formula & functional & remark & predicted Tauc band gap [eV] \\
\hline
amorphous In$_{0.46}$Ga$_{0.34}$Ge$_{0.06}$Te$_{0.14}$ & ML-r2SCAN with HSE06's shift & a learned potential made the glass; this method failed a lab check & 0.42 \\
amorphous Ta$_{0.65}$Zr$_{0.35}$O$_{2.33}$ & ML-r2SCAN with HSE06's shift & a learned potential made the glass; this method failed a lab check & 4.74 \\
amorphous Zr89Y11 oxide & ML-r2SCAN with HSE06's shift & a learned potential made the glass; this method failed a lab check & 5.09 \\
amorphous Zr$_{0.73}$Si$_{0.16}$Ti$_{0.11}$O$_{2}$ & ML-r2SCAN with HSE06's shift & a learned potential made the glass; this method failed a lab check & 4.58 \\
amorphous B61Si30Al9 oxynitride with 51% N & ML-r2SCAN with HSE06's shift & a learned potential made the glass; this method failed a lab check & 4.86 \\
amorphous Ge$_{0.08}$Si$_{0.22}$Se$_{0.7}$ & ML-r2SCAN with HSE06's shift & a learned potential made the glass; this method failed a lab check & 1.98 \\
amorphous As$_{0.35}$Te$_{0.4}$Se$_{0.25}$ & ML-r2SCAN with HSE06's shift & a learned potential made the glass; this method failed a lab check & 0.89 \\
amorphous La$_{0.72}$Zr$_{0.28}$O$_{1.64}$ & ML-r2SCAN with HSE06's shift & a learned potential made the glass; this method failed a lab check & 5.10 \\
amorphous hafnium aluminum zirconium oxynitride (Al/(Hf+Al+Zr) = 0.18, Zr/(Hf+Al+Zr) = 0.1, N/(N+O) = 0.29) & ML-r2SCAN with HSE06's shift & a learned potential made the glass; this method failed a lab check & 3.71 \\
amorphous In$_{0.3}$As$_{0.18}$Se$_{0.52}$ & ML-r2SCAN with HSE06's shift & a learned potential made the glass; this method failed a lab check & 1.25 \\
amorphous Se93Zn7 oxide & ML-r2SCAN with HSE06's shift & a learned potential made the glass; this method failed a lab check & 4.26 \\
amorphous B$_{0.38}$Si$_{0.23}$Ta$_{0.22}$Ge$_{0.17}$O$_{1.92}$ & ML-r2SCAN with HSE06's shift & a learned potential made the glass; this method failed a lab check & 5.40 \\